{"formula": "Ag2FeGeS4", "sg": "Pc, #7", "case": "at a temperature of 300 K", "xc": "ML-DFT (r2SCAN)", "lattice thermal conductivity [W/mK]": 0.75}